ML-r²SCAN+rVV10 gives a HfTe$_2$ contact to single-layer HfS$_2$ a unrelaxed work of separation of 0.22 J/m².

ML-r²SCAN+rVV10 predicts that a RuAl(110) contact to single-layer Bi$_2$Te$_3$ has a unrelaxed work of separation of 2.33 J/m².

ML-r²SCAN+rVV10 predicts that monolayer ZrSe2 on Au(100) has a unrelaxed work of separation of 0.75 J/m².

ML-r²SCAN+rVV10 gives monolayer BiOBr on Ti2CCl2 a unrelaxed work of separation of 0.23 J/m².

ML-r²SCAN+rVV10 predicts that monolayer h-BN on Mg(0001) has a unrelaxed work of separation of 0.19 J/m².

ML-r²SCAN+rVV10 gives a Sc(10$\bar{1}$0) contact to single-layer SnS$_2$ a unrelaxed work of separation of 8.81 J/m².

ML-r²SCAN+rVV10 gives a V(110) contact to single-layer GaSe a unrelaxed work of separation of 3.68 J/m².

ML-r²SCAN+rVV10 predicts that a NiAl(110) contact to single-layer BiOBr has a unrelaxed work of separation of 0.28 J/m².

ML-r²SCAN+rVV10 gives a VN(100) contact to single-layer WS$_2$ a unrelaxed work of separation of 0.57 J/m².

ML-r²SCAN+rVV10 predicts that an Al(110) contact to single-layer α-In$_2$Se$_3$ (tetrahedral In down) has a unrelaxed work of separation of 0.71 J/m².

ML-r²SCAN+rVV10 predicts that a Ti(0001) contact to single-layer BiOI has a unrelaxed work of separation of 1.22 J/m².

ML-r²SCAN+rVV10 predicts that a ZrC(100) contact to single-layer BiOCl has a unrelaxed work of separation of 0.39 J/m².

ML-r²SCAN+rVV10 predicts that an In(001) contact to single-layer InSe has a unrelaxed work of separation of 0.32 J/m².

ML-r²SCAN+rVV10 gives monolayer h-BN on HfTe2 a unrelaxed work of separation of 0.25 J/m².

ML-r²SCAN+rVV10 predicts that monolayer InSe on Pb(100) has a unrelaxed work of separation of 0.30 J/m².

ML-r²SCAN+rVV10 predicts that a TiSe$_2$ contact to single-layer BiOCl has a unrelaxed work of separation of 0.22 J/m².

ML-r²SCAN+rVV10 gives monolayer PtSe2 on Au(111) a unrelaxed work of separation of 0.80 J/m².

ML-r²SCAN+rVV10 gives a ZrSiTe contact to single-layer Bi$_2$Te$_3$ a unrelaxed work of separation of 0.27 J/m².

ML-r²SCAN+rVV10 predicts that an IrO$_2$(110) contact to single-layer WSe$_2$ has a unrelaxed work of separation of 0.52 J/m².

ML-r²SCAN+rVV10 gives a Cd(10$\bar{1}$0) contact to single-layer ZrNCl a unrelaxed work of separation of 0.29 J/m².

ML-r²SCAN+rVV10 gives a VS$_2$ contact to single-layer SnSe a unrelaxed work of separation of 0.42 J/m².

ML-r²SCAN+rVV10 predicts that a ZrSiSe contact to single-layer MoTe$_2$ has a unrelaxed work of separation of 0.31 J/m².

ML-r²SCAN+rVV10 gives monolayer MoSi2N4 on Cu(100) a unrelaxed work of separation of 0.50 J/m².

ML-r²SCAN+rVV10 predicts that monolayer PtTe2 on Zn(0001) has a unrelaxed work of separation of 0.58 J/m².